ML estimates (not simulated directly):

1. Ge(SeO₃)₂ (P2₁/c): ML-HSE06 hybrid DFT ε_∞ 3.22